However they are worded, all statements below give machine-learned estimates of the named method's results, not calculations or measurements. Some random noise has been added.

The predicted pairing energy (isolated neutral defects minus neutral pair, positive if bound) for Ru occupying one B site with a single Cu interstitial as its nearest neighbour in zinc-blende BAs, using estimated HSE06, is 1.5 eV.
Question: For Sb substituting for O as a nearest neighbour of a single Ta atom replacing Sc in bixbyite Sc2O3, what is the binding energy (drop in energy from two distant neutral defects to one neutral pair) in estimated HSE06? Answer: 2.3 eV.
We report the estimated HSE06 neutral-pair binding energy for an extra Li atom on the monolayer next to Mg at a site normally held by W in monolayer WS2 as about 2.22 eV.
The estimated HSE06 data give the pairing energy (isolated neutral defects minus neutral pair, positive if bound) for one Pt atom in place of a host Be atom adjacent to interstitial C in wurtzite BeO as about 6.43 eV.
What does estimated HSE06 give for the pair binding strength (energy by which the neutral pair lies below its separate neutral constituents) of the nearest-neighbour configuration of an extra Au atom between lattice sites and the S_As substitutional defect in AlAs (F-43m)? 1.1 eV.
The estimated HSE06 defect-pair binding energy for Sb substituting for N as a nearest neighbour of a single P atom replacing N in β-Si3N4 (remark: all defects neutral) is 0.54 eV.
The predicted defect-pair binding energy for a defect pair in crystalline InGaZnO4, with Ga and Zn ordered in rows with one Ag atom in an interstitial position next to the Cr_Ga substitutional defect (remark: all defects neutral), using estimated HSE06, is about 0.12 eV.
Method: estimated HSE06; property: pair binding energy; structure: Ni at an interstitial site and Cr on the Mo sublattice side by side in bulk 2H-MoS2 (remark: all defects neutral); value: about 0.9 eV.
Next is a pair of adjacent defects in fluorite CaF2 comprising the F interstitial and Nb on the Ca sublattice, where estimated HSE06 puts the pair binding strength (energy by which the neutral pair lies below its separate neutral constituents) at 7.9 eV.
Applied to the La_Si substitutional defect and an empty C lattice site on neighbouring sites in 3C-SiC, estimated HSE06 gives the binding energy (energy released when two neutral defects form a neutral pair) as 4.24 eV.
The estimated HSE06 data give the association energy (energy released on pairing, with all species neutral) for the nearest-neighbour pair of the Fe_Si substitutional defect and Zn at a site normally held by Zr in ZrSiO4 (I41/amd) as about 2.0 eV.
The short answer is that the estimated HSE06 defect-defect binding energy for the nearest-neighbour configuration of an extra vanadium atom between lattice sites and a single Li atom replacing Zr in ZrO2 (remark: all defects neutral) is 7.7 eV.
With exchange and correlation described by estimated HSE06, the defect-pair binding energy (all species neutral, positive for attraction) for the nearest-neighbour pair of one Ga atom in place of a host Mo atom and one Mg atom in place of a host Mo atom in bulk 2H-MoS2 is 0.6 eV.
The table lists the estimated HSE06 pair binding energy (neutral charge states, negative if unbound) for the Pd interstitial adjacent to a single F interstitial in α-quartz SiO2 as 4.60 eV.
